{"formula": "TcNi3", "sg": "R-3m", "xc": "ML-r2SCAN", "longitudinal elastic wave velocity (vl) [km s⁻¹]": 6.11}
{"formula": "Y2Pt3AuBe4", "sg": "P-4m2, #115", "xc": "ML-r2SCAN", "longitudinal elastic wave velocity (vl) [km s⁻¹]": 4.20}
{"formula": "Rh4Ni2AuO5", "sg": "C2/m, #12", "xc": "ML-r2SCAN", "longitudinal elastic wave velocity (vl) [km s⁻¹]": 5.19}
{"formula": "YScZn4", "sg": "P6/mmm", "xc": "ML-r2SCAN", "longitudinal elastic wave velocity (vl) [km s⁻¹]": 5.13}
{"formula": "ZnAlIrO4", "sg": "Imma", "xc": "ML-r2SCAN", "longitudinal elastic wave velocity (vl) [km s⁻¹]": 6.29}
{"formula": "ScMn3Rh3Si4", "sg": "P-6m2", "xc": "ML-r2SCAN", "longitudinal elastic wave velocity (vl) [km s⁻¹]": 6.38}
{"formula": "ordered Ga0.75Al0.25Se", "sg": "P6_3mc, #186", "xc": "ML-r²SCAN+rVV10", "longitudinal elastic wave velocity (vl) [km s⁻¹]": 3.45}
{"formula": "V5Pt3", "sg": "P-4m2, #115", "xc": "ML-r2SCAN", "longitudinal elastic wave velocity (vl) [km s⁻¹]": 5.27}
{"formula": "Be2Si8Pd3C11", "sg": "Cmme, #67", "xc": "ML-r2SCAN", "longitudinal elastic wave velocity (vl) [km s⁻¹]": 9.21}
{"formula": "Hf2MoTe6", "sg": "C2/m, #12", "xc": "ML-r²SCAN+rVV10", "longitudinal elastic wave velocity (vl) [km s⁻¹]": 2.66}
{"formula": "Ba4Nb9O16", "sg": "I4/mmm, #139", "xc": "ML-r2SCAN", "longitudinal elastic wave velocity (vl) [km s⁻¹]": 6.69}
{"formula": "Cr2IrPt", "sg": "Pmma", "xc": "ML-r2SCAN", "longitudinal elastic wave velocity (vl) [km s⁻¹]": 5.03}
{"formula": "Nb2W4Mo3", "sg": "P-3m1, #164", "xc": "ML-r2SCAN", "longitudinal elastic wave velocity (vl) [km s⁻¹]": 5.62}
{"formula": "NaScO2", "sg": "P6_3/mmc, #194", "xc": "ML-r2SCAN", "longitudinal elastic wave velocity (vl) [km s⁻¹]": 7.87}
{"formula": "LuNi2Sn", "sg": "Fm-3m, #225", "xc": "ML-r2SCAN", "longitudinal elastic wave velocity (vl) [km s⁻¹]": 4.29}
{"formula": "Sc3GeN", "sg": "P4/mbm", "xc": "ML-r2SCAN", "longitudinal elastic wave velocity (vl) [km s⁻¹]": 7.05}
{"formula": "LaFeCo6Si3", "sg": "R-3m, #166", "xc": "ML-r2SCAN", "longitudinal elastic wave velocity (vl) [km s⁻¹]": 6.02}
{"formula": "Nb16Sb2As3S4", "sg": "P4/mmm, #123", "xc": "ML-r2SCAN", "longitudinal elastic wave velocity (vl) [km s⁻¹]": 5.02}
{"formula": "Ba6Fe3BW3Au3", "sg": "Pm", "xc": "ML-r2SCAN", "longitudinal elastic wave velocity (vl) [km s⁻¹]": 2.78}
{"formula": "Hf4AsZnN2", "sg": "P-6m2, #187", "xc": "ML-r2SCAN", "longitudinal elastic wave velocity (vl) [km s⁻¹]": 5.09}
{"formula": "Zr3NiIr2In2Al", "sg": "I-42m, #121", "xc": "ML-r2SCAN", "longitudinal elastic wave velocity (vl) [km s⁻¹]": 4.95}
{"formula": "ScAgSn", "sg": "P6_222, #180", "xc": "ML-r2SCAN", "longitudinal elastic wave velocity (vl) [km s⁻¹]": 4.50}
{"formula": "Ca6CoNi", "sg": "Amm2, #38", "xc": "ML-r2SCAN", "longitudinal elastic wave velocity (vl) [km s⁻¹]": 4.13}
{"formula": "CaAm2Cr2O7", "sg": "I4/mmm, #139", "xc": "ML-r²SCAN+U", "longitudinal elastic wave velocity (vl) [km s⁻¹]": 5.98}
{"formula": "MnRu4", "sg": "I4/m, #87", "xc": "ML-r2SCAN", "longitudinal elastic wave velocity (vl) [km s⁻¹]": 6.25}
{"formula": "Ag2OsFe", "sg": "P21/m", "xc": "ML-r2SCAN", "longitudinal elastic wave velocity (vl) [km s⁻¹]": 4.02}
{"formula": "BaPdRh", "sg": "P6_3/mmc, #194", "xc": "ML-r²SCAN+rVV10", "longitudinal elastic wave velocity (vl) [km s⁻¹]": 3.75}
{"formula": "Ni3Pt13Cu2", "sg": "P31m, #157", "xc": "ML-r2SCAN", "longitudinal elastic wave velocity (vl) [km s⁻¹]": 4.39}
{"formula": "Fe3Co2Al3", "sg": "P4/mmm, #123", "xc": "ML-r2SCAN", "longitudinal elastic wave velocity (vl) [km s⁻¹]": 6.62}
{"formula": "C4H12BN", "sg": "P-1, #2", "xc": "ML-r²SCAN+rVV10", "longitudinal elastic wave velocity (vl) [km s⁻¹]": 4.16}
{"formula": "Pa6SbAs2P3", "sg": "C2/m", "xc": "ML-r²SCAN+rVV10", "longitudinal elastic wave velocity (vl) [km s⁻¹]": 4.36}
{"formula": "YSc3Ni4Ag4Br24", "sg": "Pnma", "xc": "ML-r²SCAN+U", "longitudinal elastic wave velocity (vl) [km s⁻¹]": 2.89}